ML estimates for possibly hypothetical materials (not first-principles results):

With ML-r2SCAN with hybrid band edges, we obtain for amorphous Lu2O3 on monolayer MoSe2 (remark: a learned potential made the glass; this method failed a lab check) a conduction band offset Ec(insulator) − Ec(semiconductor) of 2.72 eV. Calculations on amorphous Al₀.₇Si₀.₃O₀.₃₇N₀.₈₆ on silicon with ML-r2SCAN with hybrid band edges (remark: a learned potential made the glass; this method failed a lab check) yield a conduction band offset Ec(insulator) − Ec(semiconductor) of 1.26 eV. With ML-r2SCAN with hybrid band edges, we obtain for amorphous Ti0.8Sc0.2O1.63N0.18 on 4H-SiC (remark: a learned potential made the glass; this method failed a lab check) a conduction band offset Ec(insulator) − Ec(semiconductor) of -0.57 eV. With ML-r2SCAN with hybrid band edges, we obtain for amorphous Mg0.6Ti0.4O1.4 on GaN (remark: a learned potential made the glass; this method failed a lab check) a conduction band offset Ec(insulator) − Ec(semiconductor) of 1.11 eV. Calculations on amorphous Ba₂Ta₂O₇ on AlGaAs₂ with ML-r2SCAN with hybrid band edges (remark: a learned potential made the glass; this method failed a lab check) yield a conduction band offset Ec(insulator) − Ec(semiconductor) of 1.18 eV. Calculations on amorphous Si₀.₅Sr₀.₅O₀.₉₁N₀.₃₉ on gallium nitride with ML-r2SCAN with hybrid band edges (remark: a learned potential made the glass; this method failed a lab check) yield a conduction band offset Ec(insulator) − Ec(semiconductor) of 1.96 eV. With ML-r2SCAN with hybrid band edges, we obtain for amorphous Tb₀.₉In₀.₁Se₁.₅ on single-layer tungsten disulfide (remark: a learned potential made the glass; this method failed a lab check; 4f levels left out) a conduction band offset Ec(insulator) − Ec(semiconductor) of 1.40 eV. Calculations on amorphous niobium pentoxide on germanium with ML-r2SCAN with hybrid band edges (remark: a learned potential made the glass; this method failed a lab check) yield a conduction band offset Ec(insulator) − Ec(semiconductor) of 1.01 eV. Calculations on amorphous In2Hf2O7 on monolayer WSe2 with ML-r2SCAN with hybrid band edges (remark: a learned potential made the glass; this method failed a lab check) yield a conduction band offset Ec(insulator) − Ec(semiconductor) of -0.20 eV. Calculations on amorphous Si0.6Sc0.4O1.8 on GaN with ML-r2SCAN with hybrid band edges (remark: a learned potential made the glass; this method failed a lab check) yield a conduction band offset Ec(insulator) − Ec(semiconductor) of 3.26 eV. With ML-r2SCAN with hybrid band edges, we obtain for amorphous Nb₂Hf₂O₉ on 4H-SiC (remark: a learned potential made the glass; this method failed a lab check) a conduction band offset Ec(insulator) − Ec(semiconductor) of 0.00 eV. With ML-r2SCAN with hybrid band edges, we obtain for amorphous B₀.₆P₀.₄O₁.₉ on 4H-SiC (remark: a learned potential made the glass; this method failed a lab check) a conduction band offset Ec(insulator) − Ec(semiconductor) of 4.42 eV.